Estimated by a model fitted to DFT

Compound & Space group & Case & Functional & Remark & Result \\
\hline
zinc-blende gallium(III) arsenide & F-43m, No. 216 & As_{Ga}-V_{Ga} complex & ML-HSE06 & shallow levels aren't counted & acceptor level (0/−1) above E_v 0.38 eV \\
rutile titania & P4_2/mnm, No. 136 & La_{Ti}-W_{Ti} complex & ML-predicted HSE06 & - & E_b (La_{Ti}^{-1} + W_{Ti}^{0} → (La_{Ti}-W_{Ti})^{-1}, energy released on pairing) 0.08 eV \\
GeO2 & P3121 & Sb migration by the interstitial mechanism, α-quartz, charge +5 & ML-predicted r2SCAN & - & migration barrier 1.67 eV \\
zinc-blende gallium(III) antimonide & - & Mg_{Ga}-Cl_{i} complex & ML-predicted HSE06 & - & E_b (Fermi level at the conduction band minimum, energy released on pairing) 0.09 eV \\
2H-MoS2 & P63/mmc & Cu on Mo's site next to Li on Mo's site & ML-HSE06 & - & E_b (neutral defects, energy released on pairing) 1.31 eV \\
B4 zinc(II) oxide & - & Sn_{Zn}-Li_{i} complex & ML-HSE06 & - & E_b (Sn_{Zn}^{+2} + Li_{i}^{+1} → (Sn_{Zn}-Li_{i})^{+3}, energy released on pairing) -0.95 eV \\
alpha-aluminium oxide & R-3c, No. 167 & S_{O}-K_{i} complex & ML-estimated HSE06 & shallow levels aren't counted & double donor level (+2/+1) above E_v 1.34 eV \\
4H-carborundum & - & S_{Si}-O_{i} complex & ML-predicted HSE06 & - & E_b (Fermi level at the valence band maximum, energy released on pairing) 0.19 eV \\